{"formula": "selenium in aluminum at 900 K", "xc": "ML-r²SCAN", "free energy of segregation to grain boundaries [eV]": -0.87}
{"formula": "bromine in silver at 700 K", "xc": "ML-r²SCAN", "free energy of segregation to grain boundaries [eV]": -0.51}
{"formula": "yttrium in tungsten at 600 K", "xc": "ML-r²SCAN", "free energy of segregation to grain boundaries [eV]": -1.87}
{"formula": "beryllium in aluminum at 650 K", "xc": "ML-r²SCAN", "free energy of segregation to grain boundaries [eV]": -0.37}
{"formula": "iridium in nickel at 650 K", "xc": "ML-r²SCAN", "free energy of segregation to grain boundaries [eV]": -0.21}
{"formula": "tin in copper at 700 K", "xc": "ML-r²SCAN", "free energy of segregation to grain boundaries [eV]": -0.61}
{"formula": "gold in tantalum at 550 K", "xc": "ML-r²SCAN", "free energy of segregation to grain boundaries [eV]": -0.55}
{"formula": "Ti in Ni at 600 K", "xc": "ML-r²SCAN", "free energy of segregation to grain boundaries [eV]": -0.40}
{"formula": "scandium in nickel at 550 K", "xc": "ML-r²SCAN", "free energy of segregation to grain boundaries [eV]": -0.95}
{"formula": "lithium in titanium at 600 K", "xc": "ML-r²SCAN", "free energy of segregation to grain boundaries [eV]": -0.16}
{"formula": "Hf in Rh at 400 K", "xc": "ML-r²SCAN", "free energy of segregation to grain boundaries [eV]": -0.39}
{"formula": "tellurium in copper at 550 K", "xc": "ML-r²SCAN", "free energy of segregation to grain boundaries [eV]": -0.95}
{"formula": "vanadium in iridium at 600 K", "xc": "ML-r²SCAN", "free energy of segregation to grain boundaries [eV]": -0.14}
{"formula": "gold in aluminum at 500 K", "xc": "ML-r²SCAN", "free energy of segregation to grain boundaries [eV]": -0.45}
{"formula": "Zr in Ir at 400 K", "xc": "ML-r²SCAN", "free energy of segregation to grain boundaries [eV]": -0.81}
{"formula": "phosphorus in copper at 550 K", "xc": "ML-r²SCAN", "free energy of segregation to grain boundaries [eV]": -0.87}
{"formula": "carbon in cobalt at 500 K", "xc": "ML-r²SCAN", "free energy of segregation to grain boundaries [eV]": -0.68}
{"formula": "technetium in iridium at 800 K", "xc": "ML-r²SCAN", "free energy of segregation to grain boundaries [eV]": -0.06}
{"formula": "hydrogen in silver at 600 K", "xc": "ML-r²SCAN", "free energy of segregation to grain boundaries [eV]": 0.00}
{"formula": "selenium in aluminum at 850 K", "xc": "ML-r²SCAN", "free energy of segregation to grain boundaries [eV]": -0.87}
{"formula": "fluorine in titanium at 700 K", "xc": "ML-r²SCAN", "free energy of segregation to grain boundaries [eV]": -0.16}
{"formula": "gallium in copper at 400 K", "xc": "ML-r²SCAN", "free energy of segregation to grain boundaries [eV]": -0.23}
{"formula": "beryllium in cobalt at 900 K", "xc": "ML-r²SCAN", "free energy of segregation to grain boundaries [eV]": -0.31}
{"formula": "titanium in copper at 850 K", "xc": "ML-r²SCAN", "free energy of segregation to grain boundaries [eV]": -0.42}
{"formula": "sulfur in titanium at 500 K", "xc": "ML-r²SCAN", "free energy of segregation to grain boundaries [eV]": -0.51}
{"formula": "yttrium in iridium at 600 K", "xc": "ML-r²SCAN", "free energy of segregation to grain boundaries [eV]": -1.48}
{"formula": "sulfur in titanium at 900 K", "xc": "ML-r²SCAN", "free energy of segregation to grain boundaries [eV]": -0.47}
{"formula": "strontium in platinum at 400 K", "xc": "ML-r²SCAN", "free energy of segregation to grain boundaries [eV]": -1.56}
{"formula": "manganese in copper at 800 K", "xc": "ML-r²SCAN", "free energy of segregation to grain boundaries [eV]": -0.23}
{"formula": "indium in ruthenium at 800 K", "xc": "ML-r²SCAN", "free energy of segregation to grain boundaries [eV]": -0.73}
{"formula": "bromine in titanium at 600 K", "xc": "ML-r²SCAN", "free energy of segregation to grain boundaries [eV]": -0.54}
{"formula": "indium in tantalum at 900 K", "xc": "ML-r²SCAN", "free energy of segregation to grain boundaries [eV]": -0.34}